However they are worded, all statements below give machine-learned estimates of the named method's results, not calculations or measurements. Some random noise has been added.

If surrogate r2SCAN is used for Nb$_3$Rh (relaxed from COD 1538197) on Si(110) with the Mg_Si substitutional defect at the interface (remark: an idealized interface), the resulting bulk-to-interface segregation energy is -3.8 eV.
The surrogate HSE06 E_bind for neutral pair from neutral constituents (positive if bound) for Co substituting for Si next to interstitial vanadium in zinc-blende Si0.5Ge0.5 (ordered alloy) is 2.3 eV.
The surrogate HSE06 functional places the binding energy (positive if they attract) (between neutral defects) for a substitutional Pt atom paired with a substitutional S atom in Ge at 1.31 eV.
For reference, the surrogate HSE06 binding energy Eb for neutral defects (positive if bound) for vanadium on Zr's site next to interstitial N in monoclinic ZrO2 (P21/c) is 3.7 eV.
Entry for substitutional silicon on the Ge site at the plane of contact between Zr$_5$Ge$_3$ and Ge(111) (remark: an idealized interface): surrogate r2SCAN segregation energy per atom (most stable interface position minus a position inside the semiconductor) = 0.0 eV.
The surrogate HSE06 prediction for the interstitial trapping energy (energy before capture minus energy after, neutral charge states throughout) of one molybdenum atom in an interstitial position bound to a complex of one vacancy and three Zn on adjoining lattice sites in Ge is 1.9 eV.
Question: For the Ru-Zr pair (Ruᵢ–Zrᵢ) in α-germanium, what is the complex binding energy (energy released on pairing) for neutral defects in surrogate HSE06? Answer: about 2.1 eV.
In surrogate HSE06, the binding energy for neutral pair from neutral constituents (positive = bound) associated with silver incorporated on the silicon sublattice neighboring phosphorus incorporated on the germanium sublattice (AgSi–PGe) in zinc-blende Si0.5Ge0.5 (F-43m, cubic, long-range-ordered alloy) is about 1.8 eV.
Estimated complex binding energy for neutral defects (positive if bound) for the Crᵢ-Feᵢ associate in zinc-blende Si₀.₅Ge₀.₅ (F-43m, cubic, ordered arrangement of the alloy atoms) (surrogate HSE06): 0.5 eV.
System: sodium at an interstitial site in the interfacial region of amorphous Sc$_{0.9}$Al$_{0.1}$O$_{1.5}$/Si(001) (remark: an idealized interface; a learned potential made the glass); functional: surrogate r2SCAN; segregation energy (best interface site versus semiconductor bulk, negative values favour pile-up): -3.9 eV.
The surrogate r2SCAN+rVV10 value of the relaxed separation work for the NiAl(110)/MgF$_2$(110) stack with 0.71 ML of hydrogen between the layers (remark: this method failed a lab check: a work of adhesion's change between two substrates) is 0.3 J m⁻².
Question: For an overlayer of CuAu(101) on V$_2$C(110) with boron impurities at 1.2e15 cm⁻² at the buried interface (remark: not checked against measurements), what is the relaxed work of separation (cost per unit area of detaching the film, with the impurity on the more favourable face) in surrogate r2SCAN? Answer: 2.22 J m⁻².
The binding energy (positive if they attract) (between neutral defects) for Mn on C's site next to interstitial O in C (Fd-3m), according to surrogate HSE06, is 2.73 eV.
The complex binding energy for neutral defects (> 0 is attractive) that surrogate HSE06 assigns to a vacancy of C next to interstitial Ru in 4H-SiC (P63mc) is 5.4 eV.
